Estimates, from a fitted model

Columns: ML-estimated band gap [electronvolts]; ML-estimated Debye temperature θ_D [kelvin]; ML-estimated Young modulus [GPa]; ML-estimated average atomic volume [Å³ per atom]; ML-estimated heat of formation [eV/atom]
Sr4Al6O12Te = 4.00, 395, 90, 17.49, -3.27
Zn2.82Mn0.18P2O8 = 5.06, 411, 79, 12.60, -2.31
GdRbTe3 = 0.76, 147, 33.7, 36.3, -1.21
Na7Nb2Fe3S2O17 = 2.25, 408, 75, 12.54, -2.15
SmB0.3La0.7O3 = 5.16, 391, 142, 14.36, -3.68
Rb4HfSe4 = 2.84, 130, 17.0, 37.5, -1.50
In1.45Ga0.55CuS3.5 = 1.68, 274, 70, 21.1, -0.70
Ba3InP3 = 1.07, 224, 55, 31.4, -1.09
SrNa2PbSe4 = 1.74, 183, 35.4, 27.3, -1.14
Sc4Mn2ZnS9 = 2.23, 352, 80, 20.7, -1.73
KLuTe2 = 2.49, 182, 47.1, 34.1, -1.53
K0.08Na0.92In2AgSe4 = 1.53, 171, 32.3, 27.6, -0.70
Co0.89Ni0.11TiO3 = 2.24, 567, 202, 10.29, -2.50
Cs3Zn0.96Co0.04Br5 = 4.83, 117, 15.5, 39.2, -1.82
Li2Lu2SiSe6 = 2.56, 223, 59, 23.0, -1.49
Zn0.79Ca0.21S = 3.53, 317, 70, 20.9, -1.29
Li2ZnSi0.97As0.03S4 (Pc) = 3.69, 369, 56, 19.42, -1.20
K0.2Rb0.8AuBr4O12 (P1) = 2.83, 195, 27.8, 16.45, -0.22
InSCl0.5I0.5 (Pnma) = 2.63, 166, 29.7, 28.4, -0.85
YPbIO2 = 3.27, 196, 59, 21.7, -2.33
SrMgSO (Cmcm) = 4.22, 386, 104, 18.22, -2.56
V2.5Al0.5IrO7 = 1.03, 483, 189, 10.92, -2.17
Ba2GdBiTe5 = 1.02, 166, 46.0, 36.5, -1.39
AsCsMgS3 = 2.69, 198, 30.2, 27.7, -1.09